Surrogate-model predictions

Ibam V6Si5(011) on P-421c Pd4Se(110) / estimated r2SCAN+rVV10 / work of separation 4.04 J/m²
CoCr2O4(100) covered by Ag(110) / estimated r2SCAN+rVV10 (remark: this method failed a lab check: work of separation) / work of separation 1.39 J/m²
hexagonal NbN(10-10) covered by Ti2GaN(0001) / estimated r2SCAN+rVV10 / work of separation 4.96 J/m²
Pt2Si(100) covered by ScAl3(111) / estimated r2SCAN+rVV10 / work of separation 3.16 J/m²
Pnma SrNbO3(010) on Pm-3m NdCd(110) / estimated r2SCAN+rVV10 / work of separation 2.05 J/m²
Im-3m V(111) on P42/mnm MnO2(100) / estimated r2SCAN+rVV10 (remark: this method failed a lab check: work of separation) / work of separation 5.15 J/m²
Sr3P4(010) covered by Bi4Se3(0001) / estimated r2SCAN+rVV10 (remark: this method failed a lab check: work of separation) / work of separation 0.51 J/m²
Pa-3 PdAs2(110) on I4/mmm Ba2ZnN2(001) / estimated r2SCAN+rVV10 (remark: this method failed a lab check: work of separation) / work of separation 1.19 J/m²
Fm-3m Au(100) on I41/a BaAu2O4(100) / estimated r2SCAN+rVV10 (remark: this method failed a lab check: work of separation) / work of separation 1.73 J/m²
Na3OCl(110) covered by TaB(010) / estimated r2SCAN+rVV10 (remark: this method failed a lab check: work of separation) / work of separation 0.87 J/m²
I41/amd BaCu2O2(001) on C2/m Al2O3(100) / estimated r2SCAN+rVV10 / work of separation 0.93 J/m²
FeAl6(001) covered by ScB2(11-20) / estimated r2SCAN+rVV10 / work of separation 2.82 J/m²
ε-GaSe(0001) covered by Na3P(0001) / estimated r2SCAN+rVV10 / work of separation 0.31 J/m²
KSnAs(10-10) covered by SnSe(010) [Cmcm] / estimated r2SCAN+rVV10 / work of separation 0.51 J/m²
TaSe3(001) covered by LaPt2(110) / estimated r2SCAN+rVV10 / work of separation 1.57 J/m²
Pm-3n V3Si(111) on P63mc GaN(0001)B / estimated r2SCAN+rVV10 (remark: this method failed a lab check: work of separation) / work of separation 5.22 J/m²